{"formula": "Sr3Sn2O7 (strontium tin oxide)", "sg": "No. 63", "xc": "ML-r²SCAN", "Debye temp. (from avg. phonon frequency) [K]": 571}
{"formula": "SrB2O4", "sg": "No. 9", "xc": "ML-r²SCAN", "Debye temp. (from avg. phonon frequency) [K]": 1112}
{"formula": "Y2Al5", "sg": "Pmmn", "xc": "ML-r²SCAN", "Debye temp. (from avg. phonon frequency) [K]": 404}
{"formula": "RhWO4Cl", "sg": "No. 2", "xc": "ML-r²SCAN", "Debye temp. (from avg. phonon frequency) [K]": 708}
{"formula": "Al2Ge2O7", "sg": "No. 15", "xc": "ML-r²SCAN", "Debye temp. (from avg. phonon frequency) [K]": 886}
{"formula": "Li5AuH8", "sg": "I-4", "xc": "ML-r²SCAN", "Debye temp. (from avg. phonon frequency) [K]": 1326}
{"formula": "AlZn3CdGaO7", "sg": "No. 2", "xc": "ML-r²SCAN", "Debye temp. (from avg. phonon frequency) [K]": 679}
{"formula": "Ni3Ti2Fe18 intermetallic", "sg": "No. 227", "xc": "ML-r²SCAN", "Debye temp. (from avg. phonon frequency) [K]": 404}
{"formula": "LaCu2AlSe4 (lanthanum copper aluminum selenide)", "sg": "No. 152", "xc": "ML-r²SCAN", "Debye temp. (from avg. phonon frequency) [K]": 291}
{"formula": "Fe3AlC", "sg": "R-3m", "xc": "ML-r²SCAN", "Debye temp. (from avg. phonon frequency) [K]": 603}
{"formula": "RbGeON", "sg": "No. 29", "xc": "ML-r²SCAN", "Debye temp. (from avg. phonon frequency) [K]": 651}
{"formula": "GdAlPtAuF12", "sg": "No. 1", "xc": "ML-r2SCAN+rVV10", "Debye temp. (from avg. phonon frequency) [K]": 557}
{"formula": "Ca3Mg2As2S2", "sg": "No. 12", "xc": "ML-r²SCAN", "Debye temp. (from avg. phonon frequency) [K]": 367}
{"formula": "Y2Sc4CoW4 intermetallic", "sg": "No. 2", "xc": "ML-r²SCAN", "Debye temp. (from avg. phonon frequency) [K]": 293}
{"formula": "MgCd2Te3 (magnesium cadmium telluride)", "sg": "No. 44", "xc": "ML-r2SCAN+rVV10", "Debye temp. (from avg. phonon frequency) [K]": 232}
{"formula": "Li2SnTe2Se", "sg": "No. 36", "xc": "ML-r2SCAN+rVV10", "Debye temp. (from avg. phonon frequency) [K]": 319}